Properties predicted by machine learning for real and hypothetical materials (not simulated directly)

We ran ML-HSE06 on H in an interstitial position in SrNb2O6 (P2_1/c) (remark: further charges may be stable) and found that its trap level Et − Ev (0/+1) is 4.17 eV. When a (110)-oriented AgH3C5O3S surface (P-1) (from the bulk band edges) is calculated with ML-r2SCAN, the valence band maximum below the vacuum level is 6.08 eV. We ran ML-r2SCAN on the Ge(111)/ZrGa2 interface and found that its γ_int is 0.72 J/m². When the Ge(110)/Zr2Ni interface is calculated with ML-r2SCAN, the γ_int is -0.59 J/m². We ran ML-r2SCAN with HSE06's shift on glassy 54TiO2-36GeO2-10PbO (mol%) (remark: a learned potential made the glass; this method failed a lab check) and found that its estimated E_Tauc is 4.12 eV. We ran ML-r2SCAN on a-HfO2 with a Co3Nb metal gate (remark: a learned potential made the glass; this method failed a lab check) and found that its effective work function (EWF) is 4.08 eV. When Ba2NiTe3O12 (R-3m) is calculated with ML-r2SCAN+U, the effective mass (holes) is 3.8 m₀. We ran ML-r2SCAN on glassy 64SiO2-12.4Al2O3-23.6TeO2 (mol%) (remark: a learned potential made the glass) and found that its ε(0) is 6.17.